Machine-learning estimates, not calculations

* alpha-quartz SiO2 (P3221), N at an O site paired with an O_i interstitial: surrogate HSE06 binding energy (positive if they attract) (N_O(-1) + O_i(-2) → N_O–O_i(-3)) -1.53 eV
* α-Al2O3, Sb on Al's site next to interstitial Ni: ML-estimated HSE06 (remark: shallow levels aren't counted) transition level above valence band (0/-1) 6.74 eV
* β-Ga2O3, F substituting for O next to a Cl_i interstitial: ML-predicted HSE06 (remark: shallow levels aren't counted) position of the +1/0 level above the VBM 2.66 eV
* zinc-blende GaAs, Se on As's site next to interstitial Cr: ML-estimated HSE06 binding energy with pair and constituents neutral 0.22 eV